Task: estimate the ML model of a dielectric-dependent hybrid + SOC result for the interface of β-Ga1.25Al0.75O3 with β-AlGa0.5In0.5O3, strained to β-Al1.25In0.5Ga0.25O3 (−201) (remark: this method failed a lab check).
Answer: band offset VBM(first layer) − VBM(second layer) -0.28 eV

Task: estimate the ML model of a dielectric-dependent hybrid + SOC result for the interface of BaTi0.75Sn0.25O3 with SrSnO3, strained to LaGaO3 (001) (remark: this method failed a lab check).
Answer: band offset VBM(first layer) − VBM(second layer) 0.73 eV

Task: estimate the ML model of a dielectric-dependent hybrid + SOC result for CaSnO3/Sr0.5Pb0.5SnO3 on PrScO3(001) (remark: this method failed a lab check).
Answer: band offset VBM(first layer) − VBM(second layer) -1.23 eV

Task: estimate the ML model of a dielectric-dependent hybrid + SOC result for the interface of Ba0.5Pb0.5Sn0.5Ti0.5O3 with KNbO3, strained to Ba0.5Ca0.5HfO3 (001) (remark: this method failed a lab check).
Answer: band offset VBM(first layer) − VBM(second layer) 0.05 eV

Task: estimate the ML model of a dielectric-dependent hybrid + SOC result for the interface of LaLuO3 with BaSnO3, strained to PbHfO3 (001) (remark: this method failed a lab check).
Answer: band offset VBM(first layer) − VBM(second layer) 0.93 eV

Q: What does an ML model of a dielectric-dependent hybrid + SOC give for BaSn0.25Ti0.75O3/LaAl0.5Sc0.5O3 on Ba0.5Pb0.5Ti0.25Ge0.75O3(001) (remark: this method failed a lab check)?
A: The band offset VBM(first layer) − VBM(second layer) is -0.04 eV.

Task: estimate the ML model of a dielectric-dependent hybrid + SOC result for the interface of KNbO3 with LaIn0.5Sc0.5O3, strained to LaYO3 (001) (remark: this method failed a lab check).
Answer: band offset VBM(first layer) − VBM(second layer) 0.44 eV

Task: estimate the ML model of a dielectric-dependent hybrid + SOC result for the interface of NaSb0.75Ta0.25O3 with SrZrO3, strained to KTaO3 (001) (remark: this method failed a lab check).
Answer: band offset VBM(first layer) − VBM(second layer) -0.12 eV

Task: estimate the ML model of a dielectric-dependent hybrid + SOC result for β-Al1.5Ga0.5O3/β-AlGaO3 on β-Al0.5Ga1.5O3(001) (remark: this method failed a lab check).
Answer: band offset VBM(first layer) − VBM(second layer) -0.17 eV

Task: estimate the ML model of a dielectric-dependent hybrid + SOC result for the interface of Sr0.5Ba0.5TiO3 with Sr0.5Pb0.5Sn0.5Ti0.5O3, strained to KNbO3 (001) (remark: this method failed a lab check).
Answer: band offset VBM(first layer) − VBM(second layer) -0.50 eV

Task: estimate the ML model of a dielectric-dependent hybrid + SOC result for La0.5Y0.5ScO3/SrGeO3 on La0.5Y0.5ScO3(001) (remark: this method failed a lab check).
Answer: band offset VBM(first layer) − VBM(second layer) -0.16 eV

Task: estimate the ML model of a dielectric-dependent hybrid + SOC result for the interface of Pb0.5Sr0.5SnO3 with AgTaO3, strained to LaScO3 (001) (remark: this method failed a lab check).
Answer: band offset VBM(first layer) − VBM(second layer) -0.06 eV

Task: estimate the ML model of a dielectric-dependent hybrid + SOC result for BiAl0.75Sc0.25O3/Sr0.5Pb0.5Sn0.75Ge0.25O3 on AgSbO3(001) (remark: this method failed a lab check).
Answer: band offset VBM(first layer) − VBM(second layer) 0.14 eV

Q: What does an ML model of a dielectric-dependent hybrid + SOC give for the interface of β-Ga2O3 with β-In0.5Al0.5GaO3, strained to β-Al1.25Ga0.75O3 (001) (remark: this method failed a lab check)?
A: The band offset VBM(first layer) − VBM(second layer) is -0.33 eV.

Q: What does an ML model of a dielectric-dependent hybrid + SOC give for the interface of SrSnO3 with CaSnO3, strained to PbSnO3 (001) (remark: this method failed a lab check)?
A: The band offset VBM(first layer) − VBM(second layer) is 0.06 eV.

Q: What does an ML model of a dielectric-dependent hybrid + SOC give for the interface of β-Al0.5In0.25Ga1.25O3 with β-Ga1.25Al0.75O3, strained to β-Al0.5Ga1.5O3 (010) (remark: this method failed a lab check)?
A: The band offset VBM(first layer) − VBM(second layer) is 0.10 eV.

Task: estimate the ML model of a dielectric-dependent hybrid + SOC result for NaSbO3/K0.5Ag0.5TaO3 on CaSnO3(001) (remark: this method failed a lab check).
Answer: band offset VBM(first layer) − VBM(second layer) -0.97 eV

Q: What does an ML model of a dielectric-dependent hybrid + SOC give for the interface of PbGe0.75Zr0.25O3 with AgSbO3, strained to AgNbO3 (001) (remark: this method failed a lab check)?
A: The band offset VBM(first layer) − VBM(second layer) is 0.14 eV.

Task: estimate the ML model of a dielectric-dependent hybrid + SOC result for the interface of LaGaO3 with BiInO3, strained to SrTiO3 (001) (remark: this method failed a lab check).
Answer: band offset VBM(first layer) − VBM(second layer) -0.99 eV

Q: What does an ML model of a dielectric-dependent hybrid + SOC give for the interface of NaSb0.75Ta0.25O3 with PbGe0.5Ti0.5O3, strained to PrScO3 (001) (remark: this method failed a lab check)?
A: The band offset VBM(first layer) − VBM(second layer) is -1.41 eV.

Q: What does an ML model of a dielectric-dependent hybrid + SOC give for the interface of PbTiO3 with PbGe0.75Hf0.25O3, strained to AgNbO3 (001) (remark: this method failed a lab check)?
A: The band offset VBM(first layer) − VBM(second layer) is 0.30 eV.

Q: What does an ML model of a dielectric-dependent hybrid + SOC give for BiGaO3/LaAl0.25Sc0.75O3 on Ca0.5Pb0.5HfO3(001) (remark: this method failed a lab check)?
A: The band offset VBM(first layer) − VBM(second layer) is 0.90 eV.

Task: estimate the ML model of a dielectric-dependent hybrid + SOC result for the interface of KTaO3 with Ba0.5Pb0.5Zr0.75Ge0.25O3, strained to LaInO3 (001) (remark: this method failed a lab check).
Answer: band offset VBM(first layer) − VBM(second layer) -0.45 eV

Task: estimate the ML model of a dielectric-dependent hybrid + SOC result for the interface of BaTi0.5Sn0.5O3 with Sr0.5Pb0.5Zr0.5Sn0.5O3, strained to SrTiO3 (001) (remark: this method failed a lab check).
Answer: band offset VBM(first layer) − VBM(second layer) -1.03 eV